Machine-learning estimates, not calculations

* o-hafnia (space group Pca21, No. 29), fluorine–niobium defect pair (F_i–Nb_Hf): surrogate HSE06 E_bind (Nb_Hf⁺ + F_i⁻ → (Nb_Hf–F_i)⁰, energy released on pairing) 0.32 eV
* 4H-silicon carbide (space group P63mc, No. 186), fluorine–fluorine defect pair (F_C–F_C): surrogate HSE06 E_bind (F_C⁻ + F_C⁰ → (F_C–F_C)⁻, energy released on pairing) 2.27 eV
* β-Ga2O3 (space group C2/m), Al on Ga's site next to C on Ga's site: ML-predicted HSE06 E_bind (neutral pair from neutral constituents, energy released on pairing) 0.05 eV
* monoclinic zirconium dioxide, tantalum–tantalum defect pair (Ta_Zr–Ta_Zr): ML-HSE06 E_bind (Ta_Zr⁰ + Ta_Zr⁰ + e⁻ → (Ta_Zr–Ta_Zr)⁻, energy released on pairing) 0.18 eV